# Properties predicted by machine learning

With ML-DFT (r2SCAN), we obtain for hexagonal Y4Ga5 [P6_3/mmc] an ε_2 at 633 nm of 21.0. With ML-DFT (r2SCAN), we obtain for hexagonal CaAuGe [P6_3mc] an ε_2 at 633 nm of 14.5. Calculations on cubic CuIrAuTi [F-43m] with ML-DFT (r2SCAN) yield an ε_2 at 633 nm of 23.2. Calculations on orthorhombic ErPtBi2 [Immm] with ML-DFT (r2SCAN) yield an ε_2 at 633 nm of 21.0. With ML-DFT (r2SCAN), we obtain for CoRhPd [I4mm] an ε_2 at 633 nm of 25.6. With ML-r2SCAN+rVV10, we obtain for tetragonal Ti3V2Te9S6 [I4/mmm] an ε_2 at 633 nm of 12.3. With ML-DFT (r2SCAN), we obtain for tetragonal Sr2Co4GaCl3 [P4mm] an ε_2 at 633 nm of 11.3. With ML-DFT (r2SCAN), we obtain for orthorhombic Li2Ti9Zn2Ga7Ge4 [C222_1] an ε_2 at 633 nm of 21.1. Calculations on trigonal TiTa2Mo6 [P-31m] with ML-DFT (r2SCAN) yield an ε_2 at 633 nm of 26.7. With ML-DFT (r2SCAN), we obtain for tetragonal Nb2Ir3CuHf4 [P-4m2] an ε_2 at 633 nm of 22.1. With ML-DFT (r2SCAN), we obtain for Mn3Pd2 [P4/mbm] an ε_2 at 633 nm of 23.0. With ML-DFT (r2SCAN), we obtain for orthorhombic Li8Ce7Ge10 [Cmmm] an ε_2 at 633 nm of 17.0. Calculations on tetragonal TaAuAl2 [P4/mmm] with ML-DFT (r2SCAN) yield an ε_2 at 633 nm of 16.2. With ML-DFT (r2SCAN), we obtain for tetragonal Y4MgRh3 [P4/mmm] an ε_2 at 633 nm of 9.7. Calculations on Ca2SrCu3Bi4 [P-4m2] with ML-DFT (r2SCAN) yield an ε_2 at 633 nm of 15.3. With ML-DFT (r2SCAN), we obtain for MgGa2 [P63/mmc] an ε_2 at 633 nm of 49.3.